Estimates, from a fitted model

Table. ML-estimated bandgap [eV].
RuS1.7Se0.25, 1.3
GePtSe3.94S0.06, 1.2
barium aluminum tin sulfide (Ba4Al4SnS12), 3.1
FePO, 0.51
Sm3Sc3CoRe2O17, 1.7
Mn0.83Zn0.17GeN2 (Pna2_1), 2.6
SmZnTePO3, 2.2
NaGe3Sb3, 1.1
Gd(GaS2)3, 2.8
chromium indium oxide (Cr1.8In0.2O3), 3.0
P0.92Sb0.08, 0.64
CuAlBO3F2, 3.6
KClO2F2 (Pca2_1), 6.8
Mg2ScNbO6, 4.4
CeV2SbO8, 1.9
NaGe3Sb7Te14, 0.46